ML-r²SCAN gives a TiNb/a-HfSiO$_4$ stack (remark: a learned potential made the glass) an unrelaxed W$_{ad}$ of 2.79 J/m^2.
ML-r²SCAN gives a Ti$_3$In/a-HfO$_2$ stack (remark: a learned potential made the glass) an unrelaxed W$_{ad}$ of 2.86 J/m^2.
ML-r²SCAN predicts that a ScY/a-ZrO$_2$ stack (remark: a learned potential made the glass) has an unrelaxed W$_{ad}$ of 4.96 J/m^2.
ML-r²SCAN gives a CoRh/a-HfSiO$_4$ stack, interfacial oxygen 2 nm⁻² (remark: a learned potential made the glass) an unrelaxed W$_{ad}$ of 1.17 J/m^2.
ML-r²SCAN predicts that a Tc/a-HfO$_2$ stack (remark: a learned potential made the glass) has an unrelaxed W$_{ad}$ of 2.63 J/m^2.
ML-r²SCAN predicts that a crystalline W$_3$TiN$_4$/a-HfO$_2$ stack (remark: a learned potential made the glass) has an unrelaxed W$_{ad}$ of 2.39 J/m^2.
ML-r²SCAN predicts that a crystalline SrTa/a-ZrO$_2$ stack (remark: a learned potential made the glass) has an unrelaxed W$_{ad}$ of 3.43 J/m^2.
ML-r²SCAN predicts that a largely disordered PbRh/a-Al$_2$O$_3$ stack (remark: a learned potential made the glass) has an unrelaxed W$_{ad}$ of 0.49 J/m^2.